# Output of a DFT surrogate for possibly hypothetical materials (not first-principles results)

Calculations on BaCa3N in Cmcm with ML-r²SCAN+rVV10 yield a resistivity times mean free path of 50.8 ×10⁻¹⁶ Ω m².
With ML-r2SCAN meta-GGA, we obtain for orthorhombic Pt13As3 in Amm2 a resistivity times mean free path of 17.6 ×10⁻¹⁶ Ω m².
Calculations on hexagonal NbV7Fe4Pt4 in P-62c with ML-r2SCAN meta-GGA yield a resistivity times mean free path of 19.5 ×10⁻¹⁶ Ω m².
With ML-r2SCAN meta-GGA, we obtain for cubic Ni2AuSb in Fm-3m a resistivity times mean free path of 8.6 ×10⁻¹⁶ Ω m².
Calculations on orthorhombic Mg2TiPt4 in Cmmm with ML-r2SCAN meta-GGA yield a resistivity times mean free path of 14.9 ×10⁻¹⁶ Ω m².
With ML-r2SCAN meta-GGA, we obtain for VAu14 in P42/mnm a resistivity times mean free path of 17.3 ×10⁻¹⁶ Ω m².
With ML-r2SCAN meta-GGA, we obtain for La2Au2Si in C2/c a resistivity times mean free path of 29.6 ×10⁻¹⁶ Ω m².
With ML-r2SCAN meta-GGA, we obtain for ZrFeB4 in Pbam a resistivity times mean free path of 24.3 ×10⁻¹⁶ Ω m².